These calculated values have been blurred a little, so none is exact

## alpha-Al2O3, Zr-on-Al substitution paired with a Zr-on-Al substitution
approximate DFT-HSE06 results
(1-/2-) thermodynamic transition level above the valence band edge: 7.79 eV

## alpha-quartz SiO2 (No. 154), As-on-Si substitution paired with a C-on-Si substitution
approximate DFT-HSE06 results
remark: the host may rearrange around As_Si–C_Si(-1)
(1+/1-) thermodynamic transition level above the valence band edge: 3.51 eV